Surrogate-model predictions

1. TiC (space group Fm-3m), Ca_Ti–V_Ti complex, rock-salt: ML-r2SCAN hopping barrier for long-range diffusion 4.72 eV
2. rutile GeO2, Cr atom at an interstitial site in the 0 charge state: ML-predicted HSE06 long-range migration barrier 0.85 eV
3. SiC (space group F-43m), Cr substituting Si and migrating via a Si vacancy carrying total charge +1, 3C: ML-r2SCAN hopping barrier for long-range diffusion 5.82 eV
4. SrTiO3 (space group I4/mcm), interstitial F diffusion, tetragonal, charge +1: surrogate HSE06 migration barrier 2.19 eV
5. ZnSe (space group F-43m), Be_Zn with a neighbouring V_Zn with charge -2, zinc-blende: ML-predicted r2SCAN diffusion barrier 1.55 eV
6. zinc-blende BAs, interstitial H atom carrying total charge +1: estimated r2SCAN kinetic barrier to long-range diffusion 0.62 eV
7. fluorite CaF2, diffusing S interstitials, q = -2: estimated r2SCAN diffusion barrier 1.02 eV
8. ZnO, diffusing N interstitials, q = 0, wurtzite: estimated r2SCAN migration barrier 1.64 eV
9. Au (space group Fm-3m), Pt on the Au site paired with a Au vacancy, fcc: ML-r2SCAN migration barrier 1.15 eV
10. BeO, Lu_i with charge +3, wurtzite: ML-predicted HSE06 migration barrier 2.14 eV
11. GaP (space group F-43m), Pd migration by the interstitial mechanism, zinc-blende, charge +1: ML-estimated r2SCAN migration barrier 0.37 eV
12. ZrO2, -1 state of mobile interstitial B, monoclinic: estimated r2SCAN migration energy 1.67 eV